Rough figures, taken from calculations and perturbed at random

1. zinc-blende GaAs, Sn_Ga-Zn_Ga complex: approximate HSE06 binding energy (positive if they attract) (Fermi level at mid-gap) 0.5 eV
2. 4H-SiC (space group P63mc), 1NN complex of a vacancy left by a missing C atom with interstitial H: approximate HSE06 transition level above valence band (+1/0) 1.62 eV
3. HfZrO4 (space group Pc), lanthanum at a zirconium site paired with a strontium atom occupying a hafnium site, an ordered alloy: approximate HSE06 (remark: the host may rearrange around La_Zr–Sr_Hf(+1)) (+1/0) level measured from the valence band maximum 0.81 eV
4. α-quartz SiO2 (space group P3221), nearest-neighbor pair of a S_O substitution and carbon substituting for oxygen: approximate HSE06 binding energy of the +1 complex 2.49 eV
5. hexagonal La2O3 (space group P-3m1), nearest-neighbor pair of N on the O site and Ge substituting for La: approximate HSE06 binding energy of the pair in charge state 0 0.99 eV
6. o-HfO2 (space group Pca21), single N atom replacing O paired with Sc on the Hf sublattice at nearest-neighbour distance: approximate HSE06 +3/+2 ionization level above the VBM 1.51 eV
7. zinc-blende ZnS, one Cl atom in place of a host S atom and the V_S defect on neighbouring sites: approximate HSE06 (remark: the host may rearrange around Cl_S–v_S(-1)) binding energy when E_F lies at the conduction band's bottom 0.95 eV
8. zinc-blende InP, nearest-neighbor pair of a missing In atom and S replacing a P atom: approximate HSE06 (remark: S_P–v_In can rearrange into a lower defect; v_In can rearrange into a lower defect) binding energy (positive if they attract) (S_P(+1) + v_In(-3) → S_P–v_In(-2)) 0.87 eV
9. zinc-blende SiGe (space group F-43m), As_Si-V_Si pair, an ordered alloy: approximate HSE06 (remark: As_Si–v_Si(0) can rearrange into a lower defect; As_Si–v_Si(-1) can rearrange into a lower defect) thermodynamic charge transition level (0/-1) from the valence band 0.98 eV
10. diamond, O_C-V_C complex: approximate HSE06 binding energy of the -1 complex 4.78 eV
11. wurtzite AlN, Ga_Al substitutional defect paired with Li substituting for Al at nearest-neighbour distance: approximate HSE06 ε(+1/0) referenced to the valence band edge -0.01 eV
12. zircon, ZrSiO4, -2 state of vacancy-mediated C_O (V_O partner): approximate r2SCAN diffusion barrier (in all three dimensions) 4.12 eV
13. orthorhombic Si2N2O, Al_Si-V_O pair: approximate HSE06 binding energy (positive if they attract) (between neutral defects) 1.72 eV
14. corundum (Al2O3), Cl_O substitutional defect next to a single Hf atom replacing Al: approximate HSE06 (remark: Cl_O–Hf_Al(0) has rearranged away from the named sites; the host may rearrange around Cl_O–Hf_Al(0)) pair binding energy at total charge 0 1.26 eV
15. fluorite CaF2, interstitial fluorine beside a F_i interstitial: approximate HSE06 binding energy of the pair in charge state -2 -0.52 eV
16. bixbyite In2O3 (space group Ia-3), complex of Si at an In site and an O_i interstitial: approximate HSE06 binding energy with pair and constituents neutral 0.46 eV
17. ZrO2 (space group P21/c), interstitial Pt diffusion, monoclinic, charge 0: approximate r2SCAN (remark: The lowest form's or the saddle's largest moves, in the smaller cell and then in HSE06, add up to over 0.8 Å, so HSE06's value is less sure) migration barrier (within the (1 0 0) plane) 2.4 eV
18. Si-I, In_Si-Si_i complex: approximate HSE06 energy gain upon In_Si(-1) + Si_i(+1) → In_Si–Si_i(0) 0.39 eV
19. SnO2 (space group P42/mnm), interstitially diffusing As [+3], rutile: approximate HSE06 (remark: r2SCAN's barrier changed by -0.36 eV from the smaller supercell to the larger, so it may not be converged in the cell's size) migration energy (in all three dimensions) 1.34 eV
20. β-Ga2O3 (space group C2/m), Zr on Ga's site next to a vacancy of Ga: approximate HSE06 (remark: Zr_Ga–v_Ga can rearrange into a lower defect; v_Ga can rearrange into a lower defect) stabilization energy of the pair in Zr_Ga(+1) + v_Ga(-1) → Zr_Ga–v_Ga(0) 0.92 eV
21. cuprite (Cu2O), Mg substituting for Cu adjacent to the Cl_O substitutional defect: approximate HSE06 (remark: Cl_O–Mg_Cu(0) can rearrange into a lower defect; Cl_O–Mg_Cu can rearrange into a lower defect) +1/0 thermodynamic level (from VBM) 0.52 eV
22. wurtzite ZnO, Cu at a Zn site: approximate HSE06 transition level above valence band (+1/0) 0.31 eV
23. In0.5Ga0.5As, with In and Ga in alternate (001) planes (the real alloy is mostly random), Si at a site normally held by Ga and the As vacancy side by side: approximate HSE06 charge-conserving binding energy for Si_Ga(+1) + v_As(+1) → Si_Ga–v_As(+2) -1.1 eV
24. zinc-blende GaP (space group F-43m), Si_Ga-Zn_Ga pair: approximate HSE06 binding energy of the 0 complex 0.43 eV
25. rhombohedral LiTaO3, interstitial Ar atoms, q = 0: approximate r2SCAN energy barrier for diffusion (excluding formation) (in all three dimensions) 2.85 eV
26. alpha-SnO (space group P4/nmm), Ga_Sn substitutional defect next to substitutional F on the O site: approximate HSE06 binding energy (positive if they attract) (F_O(+1) + Ga_Sn(-1) → F_O–Ga_Sn(0)) 0.29 eV
27. β-Si3N4, nearest-neighbor pair of P on the Si site and a P_Si substitution: approximate HSE06 (remark: some electrons of P_Si–P_Si(-4) may be the host's own; P_Si–P_Si(-4) may not be converged; P_Si–P_Si(-6) may not be converged; some electrons of P_Si–P_Si(-6) may be the host's own) transition level above valence band (-4/-6) 5.33 eV
28. wurtzite GaN (space group P63mc), O on the N sublattice and a single As atom replacing N on neighbouring sites: approximate HSE06 equilibrium binding energy at the valence band's top -0.13 eV
29. WSe2 (space group P63/mmc), migration of interstitial Ru, bulk 2H, charge 0, unpaired electrons: 2: approximate HSE06 migration enthalpy (within the (0 0 1) plane) 0.97 eV